# Surrogate-model predictions for possibly hypothetical materials

According to ML-DFT-r2SCAN, Ni2RhSr in R-3m has a bulk modulus B0 of 93 GPa.

According to ML-DFT-r2SCAN, Ba9HfSc2 in P4/mmm has a bulk modulus B0 of 13 GPa.

At the ML-r2SCAN+rVV10 level, Sc2Sn2O7 in P21/m shows a bulk modulus B0 of 126 GPa.

At the ML-r2SCAN+rVV10 level, C8H3FO4Zn in P21/c shows a bulk modulus B0 of 21 GPa.

According to ML-r2SCAN+U, Mn3NiO12Y4 in P-1 has a bulk modulus B0 of 185 GPa.

According to ML-DFT-PBEsol, C3VW2 in P-6m2 has a bulk modulus B0 of 365 GPa.

At the ML-r2SCAN+rVV10 level, CaMoN4 in Pbcn shows a bulk modulus B0 of 102 GPa.

At the ML-r2SCAN+U level, MgMn2O7Si2 in C2/c shows a bulk modulus B0 of 106 GPa.

According to ML-DFT-r2SCAN, Ca3LaZn12Cu8 in C222 has a bulk modulus B0 of 85 GPa.

According to ML-DFT-r2SCAN, Ag4Pd4Sm in I4/mmm has a bulk modulus B0 of 122 GPa.

At the ML-r2SCAN+rVV10 level, AgCa2In8 in P4/mmm shows a bulk modulus B0 of 48 GPa.

At the ML-DFT-r2SCAN level, PtSr3Zn3 in Imm2 shows a bulk modulus B0 of 35 GPa.

At the ML-DFT-r2SCAN level, InPt6Sc4Zn3 in R-3m shows a bulk modulus B0 of 144 GPa.

According to ML-DFT-r2SCAN, La2Gd3In2Co9Rh in C2/m has a bulk modulus B0 of 90 GPa.

At the ML-r2SCAN+U level, Be7MgNi8O14S2 in P21 shows a bulk modulus B0 of 175 GPa.

At the ML-DFT-r2SCAN level, Al2MgSb2Zr in I-42d shows a bulk modulus B0 of 71 GPa.

At the ML-DFT-r2SCAN level, Mo3Ta3W2 in Immm shows a bulk modulus B0 of 260 GPa.

At the ML-DFT-r2SCAN level, Cd2ClH4KO8 in P-1 shows a bulk modulus B0 of 31 GPa.

At the ML-DFT-r2SCAN level, NiPZr4 in Cccm shows a bulk modulus B0 of 130 GPa.

At the ML-DFT-r2SCAN level, Y2ZrNi2 in Immm shows a bulk modulus B0 of 86 GPa.

According to ML-DFT-r2SCAN, Pd6AuIn in Cm has a bulk modulus B0 of 171 GPa.

According to ML-r2SCAN+U, MnPt2S6Sr in R3 has a bulk modulus B0 of 74 GPa.

According to ML-DFT-r2SCAN, AuCa4Ga4Pt8Zn3 in R-3m has a bulk modulus B0 of 116 GPa.

According to ML-DFT-r2SCAN, Au2Pd3RuSi4 in P-4m2 has a bulk modulus B0 of 176 GPa.